Estimates for ideal, clean interfaces

Compound & Method & Remark & Work of separation [J/m²] \\
\hline
Fm-3m Ag(111) on C2/c Cu6Sn5(100) & ML-predicted r2SCAN+rVV10 & - & 1.7 \\
Sn2S3 (001)/InTaO4 (010) interface & ML-predicted r2SCAN+rVV10 & - & 0.4 \\
PtSb (10-10)/Cu2ZnGeSe4 (101) interface & ML-predicted r2SCAN+rVV10 & this method failed a lab check: work of separation & 0.8 \\
Ca (110)/Au (100) interface & ML-predicted r2SCAN+rVV10 & - & 2.6 \\
Pm-3m TiRe(111) on P3221 SiO2(10-10) & ML-predicted r2SCAN+rVV10 & this method failed a lab check: work of separation & 3.4 \\
P63/mmc Tc(0001) on Immm Li2PdO2(001) & ML-predicted r2SCAN+rVV10 & this method failed a lab check: work of separation & 1.2 \\
PtSn (10-10)/GaAs (110) interface & ML-predicted r2SCAN+rVV10 & this method failed a lab check: work of separation & 1.4 \\
Ir4Si5 (001)/AlAs (100) interface & ML-predicted r2SCAN+rVV10 & this method failed a lab check: work of separation & 2.4 \\